Output of a DFT surrogate for real and hypothetical materials (not calculations):

ML-r²SCAN+rVV10 shifted to the HSE06 gap predicts that orthorhombic Rb<sub>2</sub>Ag<sub>2</sub>SeS (Amm2) has a refractive index at 589 nm of 2.2.
ML-r²SCAN shifted to the HSE06 gap gives hexagonal Ca<sub>3</sub>Te<sub>2</sub>O<sub>9</sub> (P6<sub>3</sub>/mmc) a refractive index at 589 nm of 1.8.
ML-r²SCAN+rVV10 shifted to the HSE06 gap gives C24H24I6Te2N4O8 (Cc) a refractive index at 589 nm of 2.1.
ML-r²SCAN shifted to the HSE06 gap predicts that orthorhombic sodium manganese nitride Na<sub>2</sub>MnN<sub>2</sub> (Ibam) has a refractive index at 589 nm of 2.7.
ML-r²SCAN shifted to the HSE06 gap predicts that monoclinic AgTeO<sub>4</sub> (P2<sub>1</sub>/c) has a refractive index at 589 nm of 3.5.
ML-r²SCAN shifted to the HSE06 gap predicts that H3EuSb2O6 (P-3m1) has a refractive index at 589 nm of 1.9.
ML-r²SCAN+rVV10 shifted to the HSE06 gap gives Fr7KCo8Te16 (P21) a refractive index at 589 nm of 3.2.
ML-r²SCAN shifted to the HSE06 gap gives triclinic zirconium osmium oxide Zr<sub>15</sub>OsO<sub>32</sub> (P1) a refractive index at 589 nm of 2.2.
ML-r²SCAN shifted to the HSE06 gap gives monoclinic strontium cobalt vanadium oxide Sr<sub>3</sub>CoV<sub>3</sub>O<sub>12</sub> (C2/m) a refractive index at 589 nm of 2.1.
ML-r²SCAN+U shifted to the HSE06 gap predicts that rhombohedral titanium tungsten gold oxide Ti<sub>9</sub>WAu<sub>4</sub>O<sub>20</sub> (R3m) has a refractive index at 589 nm of 2.8.
ML-r²SCAN+U+rVV10 shifted to the HSE06 gap gives monoclinic sodium manganese indium fluoride NaMnInF<sub>4</sub> (P2<sub>1</sub>/m) a refractive index at 589 nm of 1.8.
ML-r²SCAN shifted to the HSE06 gap predicts that triclinic C<sub>12</sub>H<sub>14</sub>N<sub>4</sub>O<sub>3</sub> (P-1) has a refractive index at 589 nm of 1.8.